At the ML-r²SCAN level, Sr2TiZrN4 (Pmn21) shows a mean electron mass of 0.8 electron masses. At the ML-r2SCAN+rVV10 with HSE06 band edges level, the 1L SnSe/1T-TaS₂ interface (remark: this method failed a lab check) shows an electron barrier of 1.5 eV.